Estimated by a model fitted to DFT

wurtzite GaN, nearest-neighbour pair of one K atom in place of a host Ga atom and an extra N atom between lattice sites by estimated HSE06 -> binding energy of the complex formed via K_Ga(-2) + N_i(0) → K_Ga–N_i(-2) 0.54 eV
β-Ga2O3, complex of an extra, interstitial chromium atom and a hydrogen interstitial by estimated HSE06 -> binding energy (positive if they attract) (Cr_i(+1) + H_i(+1) → Cr_i–H_i(+2)) -0.23 eV
ZnS in F-43m, interstitial Pd atom, q = +2, zinc-blende by surrogate r2SCAN -> migration barrier 0.81 eV
wurtzite AlN, Y occupying one Al site with Sc substituting for Al as its nearest neighbour by estimated HSE06 (remark: shallow levels aren't counted) -> location of ε(+1/0) above the valence band edge 0.17 eV
β-Si3N4, Lu at a Si site next to Zr on the Si site by estimated HSE06 -> neutral complex dissociation energy 0.21 eV
SnO in P4/nmm, interstitial Be in charge state +2, tetragonal by ML-predicted HSE06 -> migration barrier 0.75 eV
zinc-blende GaAs, C_i-Cu_i pair by ML-HSE06 (remark: shallow levels aren't counted) -> transition level for 0/-1 relative to the VBM 1.3 eV
ZnSe in F-43m, S_i with charge 0, zinc-blende by surrogate r2SCAN -> hopping barrier for long-range diffusion 0.63 eV
zinc-blende GaP, interstitially diffusing La with charge +3 by ML-estimated r2SCAN -> migration barrier 1.46 eV
cubic Y2O3 in Ia-3, nearest-neighbor pair of In replacing an Y atom and a C atom occupying an O site by ML-HSE06 -> energy gain upon C_O(+6) + In_Y(0) → C_O–In_Y(+6) 0.66 eV
α-Al2O3 in R-3c, single K interstitial directly beside a single Te atom replacing O by ML-estimated HSE06 (remark: shallow levels aren't counted) -> transition level above valence band (+4/+3) 0.38 eV
YOF, Au atom at an interstitial site in the -1 charge state, rhombohedral by estimated r2SCAN -> diffusion barrier 1.46 eV
bulk hexagonal BN, Mg replacing a B atom next to a Na_i interstitial by ML-HSE06 -> binding energy (positive if they attract) (Fermi level at mid-gap) 2.13 eV
bixbyite In2O3, P on O's site next to Zn on In's site by ML-estimated HSE06 (remark: shallow levels aren't counted) -> +2/0 thermodynamic level below the CBM 0.29 eV
monoclinic ZrO2, Be on Zr's site next to a vacancy of O by ML-estimated HSE06 (remark: shallow levels aren't counted) -> location of ε(-1/-2) above the valence band edge 4.9 eV
GeO2 in P42/mnm, Sb atom at an interstitial site carrying total charge +5, rutile by ML-predicted HSE06 -> migration energy 1.84 eV
HfZrO4 in Pc, nearest-neighbour configuration of the Zn-on-Hf substitution and one W atom in place of a host Zr atom, an ordered alloy by ML-estimated HSE06 -> complex binding energy, W_Zr(+1) + Zn_Hf(-2) → W_Zr–Zn_Hf(-1) 0.64 eV
germanium, F_Ge substitution paired with a F_i interstitial by ML-HSE06 -> neutral-state association energy 2.32 eV
SrTiO3 in I4/mcm, Ga migration by the interstitial mechanism, tetragonal, charge +1 by ML-r2SCAN -> migration barrier 1.06 eV
diamond cubic Si in Fd-3m, Zn_Si-N_i pair by ML-estimated HSE06 -> binding energy (positive if they attract) (Zn_Si(-1) + N_i(0) → Zn_Si–N_i(-1)) 1.57 eV
fluorite CaF2, C occupying one F site in the first coordination shell of Ba substituting for Ca by surrogate HSE06 -> binding energy in the neutral charge state 0.54 eV
BeO, Ge in interstitial configuration, q = +2, wurtzite by estimated r2SCAN -> migration barrier 1.64 eV
InGaZnO4 in P2/m, F at an interstitial site and substitutional Mn on the Zn site side by side, an ordered alloy by ML-predicted HSE06 -> complex binding energy with E_F at the valence band's top 0.1 eV
fluorite-type NiSi2, Mn_Si with a neighbouring V_Si by ML-predicted r2SCAN -> migration barrier 1.79 eV
hexagonal La2O3 in P-3m1, In on the La sublattice directly beside the La monovacancy by ML-HSE06 -> energy gain upon In_La(0) + v_La(-3) → In_La–v_La(-3) 0.21 eV
YF3 in Pnma, interstitial Hf [+4], orthorhombic by estimated r2SCAN -> migration energy 2.28 eV
3C-SiC, Lu_C-Ni_i complex by surrogate HSE06 -> complex binding energy for total charge +3 0.56 eV
wurtzite ZnO in P63mc, Na on Zn's site next to interstitial Ni by ML-estimated HSE06 -> binding energy at E_F = the valence band's top 1.52 eV
WS2 in P63/mmc, mobile interstitial As [0], bulk 2H by ML-estimated HSE06 -> migration barrier 0.82 eV
monoclinic HfO2 in P21/c, single Si atom replacing O paired with one Si atom in place of a host Hf atom at nearest-neighbour distance by surrogate HSE06 (remark: shallow levels aren't counted) -> transition level for +6/+4 relative to the VBM 1.75 eV
TiO2 in I41/amd, Sb migration by the interstitial mechanism, anatase, charge +1 by ML-predicted r2SCAN -> migration barrier 1.12 eV
cubic Sc2O3, Cl on O's site next to Ge on Sc's site by ML-predicted HSE06 (remark: shallow levels aren't counted) -> 0/-2 thermodynamic level (from VBM) 5.01 eV